Task: estimate the ML-r²SCAN+rVV10 result for CdTe(100) on cubic C(100) (remark: this method failed a lab check).
Answer: work of separation per unit area 1.6 J/m²

Task: estimate the ML-r²SCAN+rVV10 result for Cr2AlC(0001) on Ni3P(110) (remark: this method failed a lab check).
Answer: work of separation per unit area 4.3 J/m²

Q: What does ML-r²SCAN+rVV10 give for Pnnm OsP2(101) on Pnma MoO3(100) (remark: this method failed a lab check)?
A: The work of separation per unit area is 1.0 J/m².

Q: What does ML-r²SCAN+rVV10 give for Mo3B2(100) on MgO(100) (remark: this method failed a lab check)?
A: The work of separation per unit area is 1.4 J/m².